Task: estimate the ML-r2SCAN+rVV10 result for Sr2Se (P-3m1, #164).
Answer: reflectivity for light of wavelength 550 nm 22.5 %

Q: What does ML-r2SCAN give for CsZn2F5 (P2_1/c, #14)?
A: The hole density-of-states effective mass is 11.3 m0.